Surrogate-model predictions

Formula, Case, Theory, Migration barrier [eV]
monoclinic ZrO₂, "vanadium interstitial migration, charge state +5", surrogate r2SCAN meta-GGA, 1.96